## interface of Ca₀.₅Pb₀.₅HfO₃ with Sr₀.₅Pb₀.₅HfO₃ on a (001) BaSnO₃ substrate
an ML model of a dielectric-dependent hybrid with spin–orbit coupling results
remark: this method failed a lab check
barrier height for holes going from Ca₀.₅Pb₀.₅HfO₃ to Sr₀.₅Pb₀.₅HfO₃: 0.19 eV

## interface of BaGeO₃ with LaGaO₃ on a (001) K₀.₅Ag₀.₅TaO₃ substrate
an ML model of a dielectric-dependent hybrid with spin–orbit coupling results
remark: this method failed a lab check
barrier height for holes going from BaGeO₃ to LaGaO₃: 0.16 eV

## β-Al1.5Ga0.5O3/β-Al1.5In0.5O3 on β-Ga2O3(010)
an ML model of a dielectric-dependent hybrid with spin–orbit coupling results
remark: this method failed a lab check
barrier height for holes going from β-Al₁.₅Ga₀.₅O₃ to β-Al₁.₅In₀.₅O₃: 0.12 eV

## interface of KTaO₃ with Sr₀.₅Pb₀.₅ZrO₃ on a (001) SrSnO₃ substrate
an ML model of a dielectric-dependent hybrid with spin–orbit coupling results
remark: this method failed a lab check
barrier height for holes going from KTaO₃ to Sr₀.₅Pb₀.₅ZrO₃: -0.93 eV